Machine-learning estimates for materials that may not exist (not first-principles results):

Q: What does ML-r2SCAN meta-GGA give for tetragonal PtNi$_{2}$Ge [I-4m2, #119]?
A: The plasmonic quality −ε1/ε2 at 633 nm is 0.24.

Q: What does ML-r2SCAN meta-GGA give for orthorhombic GaZr$_{2}$ [Pnma, #62]?
A: The plasmonic quality −ε1/ε2 at 633 nm is 0.01.

Q: What does ML-r2SCAN meta-GGA give for tetragonal Ag$_{4}$Cu$_{5}$Ga$_{2}$Y$_{2}$ [P4/mmm, #123]?
A: The plasmonic quality −ε1/ε2 at 633 nm is 1.55.

Q: What does ML-r2SCAN meta-GGA give for monoclinic Pt$_{8}$Pd$_{2}$Si [C2/m, #12]?
A: The plasmonic quality −ε1/ε2 at 633 nm is 0.77.

Q: What does ML-r2SCAN meta-GGA give for tetragonal Ir$_{2}$Hf$_{3}$ [P4/m, #83]?
A: The plasmonic quality −ε1/ε2 at 633 nm is 0.02.

Q: What does ML-r2SCAN meta-GGA give for tetragonal CuPtSc$_{2}$ [I-4m2, #119]?
A: The plasmonic quality −ε1/ε2 at 633 nm is 0.40.

Task: estimate the ML-r2SCAN meta-GGA result for monoclinic Zn$_{4}$Ba$_{5}$ [C2/m, #12].
Answer: plasmonic quality −ε1/ε2 at 633 nm 0.80

Q: What does ML-r2SCAN meta-GGA give for CaRh4As2 [P42/mnm]?
A: The plasmonic quality −ε1/ε2 at 633 nm is 0.24.